Properties predicted by machine learning for materials that may not exist (not first-principles results).

When Ti3Ga3Co3Sn2 in Pm is calculated with ML-DFT-r2SCAN (remark: without LO-TO splitting), the top zone-centre optical mode is 298 cm⁻¹.